# Predictions of a model fitted to DFT for possibly hypothetical materials

Crystal, Space group, Case, Functional, Remark, Result
WS2(0001) (P6_3/mmc)/RuSb2(110) (Pnnm) heterojunction, -, -, ML-r2SCAN+rVV10 with HSE06 band edges, -, VBM of WS2 relative to RuSb2 -0.2 eV
Ti3V2N6, P63/mmc, -, ML-r²SCAN, -, predicted VBM–CBM gap 0.0 eV
Mg3UN4, I4/mmm, -, ML-r²SCAN, -, hole eff. mass 1.2 m_0
Pt(001)/Y2Si2O7(110) (thortveitite structure), -, -, ML-r2SCAN+rVV10, this method failed a lab check, separation work 1.2 J m⁻²
Sc2Ti2SnPtC3, Cm, -, ML-r²SCAN, -, bulk modulus B 156 GPa
InWN3, Ama2, -, ML-HSE06, -, predicted VBM–CBM gap 2.2 eV
Nb9Te8, P1, -, ML-r²SCAN, -, modulus of rigidity (G) 34 GPa
PaMnFeO5, Pbam, (110) surface, ML-r2SCAN+U, -, surface formation energy 1.0 J m⁻²
ZnIn2Te4(100) (I-4)/Bi2Al4O9(001) (Pbam) heterojunction, -, -, ML-r2SCAN+rVV10 with HSE06 band edges, -, VBM of ZnIn2Te4 relative to Bi2Al4O9 0.6 eV
Na2Pb2USe6, C2/m, -, ML-r2SCAN+rVV10, -, enthalpy of formation -1.0 eV atom⁻¹
Y3AlSnGeS7, P-31m, T = 300 K, ML-r²SCAN, -, kL (no isotope scattering) 1.1 W/mK
CoAlTeS2, C2/m, -, ML-HSE06+D3, -, predicted VBM–CBM gap 0.9 eV